Estimated by a model fitted to DFT

Compound & Symmetry & System & Theory & Remark & Result \\
\hline
4H-SiC & - & magnesium at a silicon site paired with silicon in place of one carbon atom & estimated HSE06 & shallow levels aren't counted & E(+5/+3) − E_VBM 0.1 eV \\
α-Al2O3 & R-3c & B-on-Al substitution in the first coordination shell of Y at a site normally held by Al & ML-estimated HSE06 & shallow levels aren't counted & position of the -2/-4 level above the VBM 8.03 eV \\
monoclinic HfO2 & P21/c & single Na atom replacing Hf in the first coordination shell of Ni substituting for Hf & ML-HSE06 & shallow levels aren't counted & transition level above valence band (-3/-4) 2.49 eV \\
m-ZrO2 & - & nearest-neighbor pair of W at a Zr site and Li in place of one Zr atom & ML-HSE06 & shallow levels aren't counted & ε(+1/-1) referenced to the valence band edge 1.28 eV \\